Estimated by a model fitted to DFT

I4/mmm Pt2Si(101) on I4/m Ti5Te4(100) | ML-predicted r2SCAN+rVV10 | work of separation per unit area: 0.98 J/m2
P-62m TaN(11-20) on P-3m1 Ba3MgNb2O9(01-11) | ML-predicted r2SCAN+rVV10 (remark: this method failed a lab check: work of separation) | work of separation per unit area: 1.83 J/m2